At the ML-HSE06 level, BeAl9BO16 (R3m) shows a high-frequency dielectric constant of 2.9.
According to ML-HSE06, Mo4O9V2 (P-3c1, trigonal) has a high-frequency dielectric constant of 7.2.
According to ML-r2SCAN, B2CdO4 (I-4, tetragonal) has a high-frequency dielectric constant of 3.4.
At the ML-HSE06, on the structure from r²SCAN+U level, CrO4P (P21, monoclinic) shows a high-frequency dielectric constant of 3.3.
According to ML-r²SCAN+U and HSE06, AlF12Na3Pu2 (C2, monoclinic) has a high-frequency dielectric constant of 2.2.
At the ML-HSE06 level, Be2MgSe3 (Cc, monoclinic) shows a high-frequency dielectric constant of 5.1.
At the ML-HSE06 level, F4RbSc (I4/mcm, tetragonal) shows a high-frequency dielectric constant of 2.1.
According to ML-r2SCAN, Ca5N6Ti2 (C2/c, monoclinic) has a high-frequency dielectric constant of 5.6.
According to ML-r2SCAN, ordered GaSe0.5S0.5 (Fmmm, orthorhombic) has an ε_elec from r2SCAN of 6.4.
At the ML-r²SCANh level, AgAl2LiO8Zn4 (P21, monoclinic) shows a high-frequency dielectric constant of 3.4.
According to ML-HSE06, Ba2Nb2O7(O2) (C2/c) has a high-frequency dielectric constant of 3.3.
At the ML-r2SCAN level, As2O7Zn2 (C2/c, monoclinic) shows an ε_elec from r2SCAN of 3.4.
According to ML-HSE06, CaSe3 (P21/c, monoclinic) has a high-frequency dielectric constant of 7.9.
At the ML-HSE06 level, Al2DyGdO9Sc2 (P-1, triclinic) shows a high-frequency dielectric constant of 3.9.
According to ML-r2SCAN, CdZnSi2N4 (Cmc21) has a high-frequency dielectric constant of 5.1.
At the ML-r²SCAN+U level, Nb2O5 (P4/n, tetragonal) shows a high-frequency dielectric constant of 5.0.
According to ML-r2SCAN, As3In5Te3 (Cm, monoclinic) has an ε_elec from r2SCAN of 11.
At the ML-HSE06 level, C6H13N3O9S2 (P-1, triclinic) shows a high-frequency dielectric constant of 2.5.
At the ML-r2SCAN level, Ca2O4Si (Fddd, orthorhombic) shows a high-frequency dielectric constant of 2.9.
At the ML-r2SCAN level, CaTe12Zn7Zr (Pm, monoclinic) shows an ε_elec from r2SCAN of 9.
At the ML-HSE06 level, Cu3Li5O6 (P1, triclinic) shows a high-frequency dielectric constant of 5.0.
According to ML-r2SCAN, AgInSe4Si (I-4, tetragonal) has an ε_elec from r2SCAN of 6.7.
At the ML-HSE06 level, SrSi4O9 (P1) shows a high-frequency dielectric constant of 2.6.
At the ML-HSE06 level, H2O10Sb3 (C2, monoclinic) shows a high-frequency dielectric constant of 3.6.